Machine-learning estimates for real and hypothetical materials

With ML-r²SCAN, we obtain for Ca2Al2GeO7 (space group P-421m) a low-frequency dielectric constant of 10.2.